# Estimates from a network trained on simulations for materials that may not exist (not first-principles results)

ML-r²SCAN run on a-SiO2/TeO_x/a-HfO2 (remark: a learned potential made the glass; this method failed a lab check; the HfO2 is largely crystalline) finished: threshold shift = -0.913 V
ML-r²SCAN run on a-SiO2/(Pr,C)Ox/a-HfO2 (Pr:C = 75:25 in the interlayer) (remark: a learned potential made the glass; this method failed a lab check; the HfO2 is largely crystalline) finished: threshold shift = -0.564 V